# Estimates from a network trained on simulations for materials that may not exist (not simulated directly)

Ag<sub>2</sub>Cu<sub>3</sub>In<sub>4</sub>Mg<sub>5</sub>Pd<sub>5</sub>Si<sub>6</sub> (space group #2) | ML-DFT-r2SCAN | visible light transmittance of a 10 nm film 22.0 %
Cu<sub>2</sub>Sr<sub>4</sub>Zn<sub>3</sub> (space group #12) | ML-DFT-r2SCAN | visible light transmittance of a 10 nm film 45.3 %
Zr2TaMo9C6 (space group I41/amd) | ML-DFT-r2SCAN | visible light transmittance of a 10 nm film 19.1 %
Sc2CuAs (space group R3m, no. 160) | ML-r²SCAN+rVV10 | visible light transmittance of a 10 nm film 35.3 %
NbW<sub>5</sub> (space group #65) | ML-DFT-r2SCAN | visible light transmittance of a 10 nm film 19.0 %
MnS<sub>8</sub>V<sub>3</sub> (space group #115) | ML-DFT-r2SCAN | visible light transmittance of a 10 nm film 40.3 %
Ir<sub>2</sub>LaZn<sub>9</sub> (space group #141) | ML-DFT-r2SCAN | visible light transmittance of a 10 nm film 23.4 %
Ga<sub>5</sub>NiZr (space group #123) | ML-DFT-r2SCAN | visible light transmittance of a 10 nm film 19.4 %